Surrogate-model predictions for known or invented materials

crystal & method & remark & formation energy [eV/atom] \\
\hline
a-Hf0.51Ca0.33Ba0.16O1.51 & ML-r2SCAN+rVV10 & a learned potential made the glass & -3.52 \\
amorphous aluminum silicon scandium hafnium oxynitride (Si/(Al+Si+Sc+Hf) = 0.21, Sc/(Al+Si+Sc+Hf) = 0.21, Hf/(Al+Si+Sc+Hf) = 0.09, N/(N+O) = 0.17) & ML-r2SCAN+rVV10 & a learned potential made the glass & -2.97 \\
a-Ni0.42Si0.21B0.14P0.23 & ML-DFT-r2SCAN & a learned potential made the glass & -0.15 \\
a-As0.16Te0.64Se0.2 & ML-r2SCAN+rVV10 & a learned potential made the glass & 0.10 \\
a-La0.37Sb0.35P0.28 & ML-r2SCAN+rVV10 & a learned potential made the glass & -0.90 \\
amorphous Fe0.52Ni0.39Hf0.09 alloy & ML-DFT-r2SCAN & a learned potential made the glass & -0.01 \\
amorphous B66Ni17Si17 oxynitride with 35% N & ML-r2SCAN+rVV10 & a learned potential made the glass & -1.84 \\
amorphous Co0.52Al0.24Nb0.13Fe0.11 alloy & ML-DFT-r2SCAN & a learned potential made the glass & -0.09 \\
amorphous Ag34Ge17In10S39 & ML-r2SCAN+rVV10 & a learned potential made the glass & -0.18 \\
a-Ba0.38Te0.62 & ML-r2SCAN+rVV10 & a learned potential made the glass & -1.19 \\
a-Al0.23Sb0.26Se0.51 & ML-r2SCAN+rVV10 & a learned potential made the glass & -0.55 \\
amorphous Mo0.62Ta0.21Ti0.17 alloy & ML-DFT-r2SCAN & a learned potential made the glass & 0.20 \\